# A fitted model's guesses for materials that may not exist (not simulated directly)

[ML-r2SCAN+rVV10] Ir(111) coating on Ti-terminated Ti2GaC(0001) (remark: this method failed a lab check): interfacial cleavage energy = 6.3 J/m²
[ML-r2SCAN+rVV10] W(110) coating on B-terminated ScB2(0001) (remark: this method failed a lab check): interfacial cleavage energy = 6.4 J/m²
[ML-r2SCAN+rVV10] Ag(111) coating on TaB(101) (remark: this method failed a lab check): interfacial cleavage energy = 2.5 J/m²
[ML-r2SCAN+rVV10] Rh(111) coating on MgF2(100) (remark: this method failed a lab check): interfacial cleavage energy = 0.4 J/m²